# Estimates from a network trained on simulations for real and hypothetical materials (not first-principles results)

At the ML-HSE06 on a learned potential's paths level, Li hopping between interstitial positions in LiGaTe2 (No. 122) (ion charge: 1, path: the easiest) shows a diffusion barrier of 0.30 eV.
At the ML-r2SCAN on a learned potential's paths level, La vacancy hopping in LaRh2Bi2 (No. 139) (path: the easiest) shows a diffusion barrier of 2.55 eV.
At the ML-HSE06 on a learned potential's paths level, Cd hopping between interstitial positions in CdBe3Se4 (No. 160) (ion charge: 1, path: the easiest) shows a diffusion barrier of 0.33 eV.
At the ML-HSE06 on a learned potential's paths level, K hopping between interstitial positions in KC6O3NH2Br2 (No. 2) (ion charge: 1, path: the easiest) shows a diffusion barrier of 0.40 eV.
At the ML-r2SCAN on a learned potential's paths level, Zn vacancy hopping in TiV15Zn7AgO47 (No. 1) (ion charge: 2, path: the easiest) shows a diffusion barrier of 1.15 eV.
At the ML-HSE06 on a learned potential's paths level, Ga vacancy hopping in GaTaO4 (No. 15) (ion charge: 3, path: the easiest) shows a diffusion barrier of 1.78 eV.
According to ML-r2SCAN on a learned potential's paths, O migration by the interstitial mechanism in SrB2O4 (P21/c) (charge: 1, path: the easiest) has a diffusion barrier of 0.56 eV.
At the ML-HSE06 on a learned potential's paths level, Sr hopping between interstitial positions in apatite-type Sr5(AsO4)3F (ion charge: 2, path: the easiest) shows a diffusion barrier of 1.04 eV.